Approximate values from a learned model:

ML-r2SCAN+rVV10 with HSE06 band edges run on 1L GaSe on a TiC(100) electrode (remark: this method failed a lab check) finished: Schottky barrier height for electrons = 1.04 eV
ML-r2SCAN+rVV10 with HSE06 band edges run on 1L WSe2 on a Ni(111) electrode (remark: this method failed a lab check) finished: Schottky barrier height for electrons = 0.83 eV
ML-r2SCAN+rVV10 with HSE06 band edges run on 1L BiOBr on a VTe2 electrode (remark: this method failed a lab check) finished: Schottky barrier height for electrons = -0.01 eV
ML-r2SCAN+rVV10 with HSE06 band edges run on monolayer GeSe on W(100) (remark: this method failed a lab check) finished: Schottky barrier height for electrons = 0.99 eV
ML-r2SCAN+rVV10 with HSE06 band edges run on 1L SnS on a Pd(111) electrode (remark: this method failed a lab check) finished: Schottky barrier height for electrons = 0.94 eV
ML-r2SCAN+rVV10 with HSE06 band edges run on monolayer WS2 on Sb(0001) (remark: this method failed a lab check) finished: Schottky barrier height for electrons = 0.40 eV
ML-r2SCAN+rVV10 with HSE06 band edges run on 1L PdSe2 on a Ni(111) electrode (remark: this method failed a lab check) finished: Schottky barrier height for electrons = 1.03 eV
ML-r2SCAN+rVV10 with HSE06 band edges run on 1L HfS2 on a Mg(0001) electrode (remark: this method failed a lab check) finished: Schottky barrier height for electrons = 0.26 eV
ML-r2SCAN+rVV10 with HSE06 band edges run on monolayer MoSSe (Se side down) on WSi2(110) (remark: this method failed a lab check) finished: Schottky barrier height for electrons = 0.70 eV
ML-r2SCAN+rVV10 with HSE06 band edges run on 1L InSe on a Fe(110) electrode (remark: this method failed a lab check) finished: Schottky barrier height for electrons = 0.65 eV
ML-r2SCAN+rVV10 with HSE06 band edges run on 1L MoSe2 on a Cu(111) electrode (remark: this method failed a lab check) finished: Schottky barrier height for electrons = 0.60 eV
ML-r2SCAN+rVV10 with HSE06 band edges run on 1L MoTe2 on a Ti2CCl2 electrode (remark: this method failed a lab check) finished: Schottky barrier height for electrons = 0.96 eV
ML-r2SCAN+rVV10 with HSE06 band edges run on 1L PdSe2 on a Zr(0001) electrode (remark: this method failed a lab check) finished: Schottky barrier height for electrons = 1.20 eV
ML-r2SCAN+rVV10 with HSE06 band edges run on 1L HfSe2 on a Cu(111) electrode (remark: this method failed a lab check) finished: Schottky barrier height for electrons = 0.17 eV
ML-r2SCAN+rVV10 with HSE06 band edges run on monolayer WS2 on Hf(0001) (remark: this method failed a lab check) finished: Schottky barrier height for electrons = 0.83 eV
ML-r2SCAN+rVV10 with HSE06 band edges run on 1L α-In2Se3 (tetrahedral In down) on a Ru(0001) electrode (remark: this method failed a lab check) finished: Schottky barrier height for electrons = 0.15 eV